InP0.8125As0.1875/In0.5Al0.5As0.25P0.75 heterostructure, pseudomorphic on InP(001) by ML-HSE06 + spin-orbit coupling (remark: this method failed a lab check) => hole barrier from the first layer into the second 0.1 eV
AlP/AlP0.1875As0.8125 heterostructure, pseudomorphic on InP(001) by ML-HSE06 + spin-orbit coupling (remark: this method failed a lab check) => hole barrier from the first layer into the second -0.2 eV
InAs/GaSb0.625P0.375 heterostructure, pseudomorphic on GaSb(110) by ML-HSE06 + spin-orbit coupling (remark: this method failed a lab check) => hole barrier from the first layer into the second -0.5 eV
Ga0.625Al0.375As/In0.1875Al0.8125As0.9375P0.0625 heterostructure, pseudomorphic on GaAs(110) by ML-HSE06 + spin-orbit coupling (remark: this method failed a lab check) => hole barrier from the first layer into the second 0.2 eV